These calculated values have been blurred a little, so none is exact

1. beta-Si3N4 (P63/m), Ti on Si's site next to a vacancy of Si: approximate HSE06 (remark: Ti_Si–v_Si(0) can rearrange into a lower defect; the host may rearrange around Ti_Si–v_Si(0); Ti_Si–v_Si can rearrange into a lower defect; v_Si can rearrange into a lower defect) Eb ((Ti(Si)–V(Si))^0 from Ti(Si)^0 + V(Si)^0, energy released on pairing) 0.61 eV